ML-BEEF-vdW, on RPBE's structures predicts that the (201) surface of Zr3Be5Ge2As3P7 [C2] has a CO adsorption energy (BEEF-vdW) of -0.84 eV. ML-RPBE gives the (102) surface of ZrNiAs [Pmmn] a RPBE adsorption energy of H of -0.83 eV. ML-RPBE predicts that the (152) surface plane of Zr2FeNi2Pt [Cm, no. 8] has a RPBE E_ad(OH) of -1.64 eV. ML-RPBE predicts that the (10-10) surface plane of MgMoN2 [P63/mmc, no. 194] has a RPBE adsorption energy of N of -0.19 eV.